Surrogate-model predictions

formula  symmetry  system  functional  remark  result
C  Fd-3m  interstitial Ni next to interstitial Ni  surrogate HSE06  -  binding energy of the complex (Ni_i⁺ + Ni_i⁺ -> (Ni_i-Ni_i)²⁺, positive if bound) -0.69 eV
gallium nitride  -  fluorine–lithium complex (F_i–Li_i)  surrogate HSE06  shallow levels aren't counted  (2+/0) CTL above the VBM 0.28 eV